# Values estimated by a neural network (not simulated directly)

According to ML-r²SCAN and HSE06, Ba2ScSbO6 [P21/c, No. 14] has a static dielectric constant of 22. According to ML-DD-RSH-CAM, N_O in V2O5 [Pnma, No. 62] (remark: further charges may be stable) has a (+/0) charge transition level above the VBM of 2.2 eV. According to ML-DFT (r2SCAN), MgGaF3 [R3m, No. 160] has a static dielectric constant of 14. According to an ML model of a dielectric-dependent hybrid with spin–orbit coupling, PbSnO3/LaScO3 on LaInO3(001) (remark: this method failed a lab check) has a valence band discontinuity ΔE_v (positive if higher in the first layer) of 0.5 eV. According to ML-DFT-PBEsol, La6Zn3Ge3Pt2 [Cm, No. 8] has a predicted band gap E_g of 0.0 eV. According to ML-DFT (r2SCAN), amorphous Pb0.34B0.29Al0.25Ca0.12O0.773N0.331 (remark: a learned potential made the glass) has a static k value of 13. According to ML-r²SCAN with hybrid band edges, amorphous Al0.8In0.2O1.5 on 4H-SiC (remark: a learned potential made the glass; this method failed a lab check) has a conduction band discontinuity (insulator minus the semiconductor) of -0.5 eV. At the ML-r²SCAN+rVV10 level, LiBiSe2 [R-3m, No. 166] (at a temperature of 300 K) shows a monoisotopic lattice thermal conductivity of 1.2 W/mK. At the ML-DFT (r2SCAN) level, a (112) slab of hafnon (HfSiO4) (from the bulk band edges) shows an ionization potential (IP) of 8.3 eV. According to ML-DFT (r2SCAN), HRhO2(0001) [R-3m, No. 166] has a surface energy γ of 0.6 J/m². According to ML-DFT (r2SCAN), the a-HfO2–crystalline W3ZrN4 interface, with 4.5 interfacial O atoms per nm² (remark: a learned potential made the glass) has an unrelaxed work of separation of 4.4 J/m². At the ML model of the study of adsorption in HSE06 (starting from r²SCAN's structures) level, the (110) surface of Al3OC3 [I-43m] shows a HSE06 ΔE_ads(S) of -1.8 eV.